Formula	Symmetry	System	Theory	Remark	Result
a-(SiO2)0.693(P2O5)0.255(La2O3)0.052	-	-	ML-r²SCAN with HSE06's shift	a learned potential made the glass; this method failed a lab check	refractive index at a wavelength of 633 nm 1.530
Zr2Ag	I4/mmm	-	ML-r2SCAN	-	θ_Debye 289 K
As2Au2Yb	I4/mmm	-	ML-r2SCAN	-	absorption cross section per unit volume of a small sphere in water from 700 to 1350 nm 6.40 μm²/μm³
N4ScTi3	Pm-3m	point defect V_{Ti}^0, Ti-rich	ML-r2SCAN	-	change in total magnetization 0.00 μB